Crystal	Space group	Theory	Mean sound speed [km/s]
GaCu3Sc4	#123	ML-DFT-r2SCAN	3.34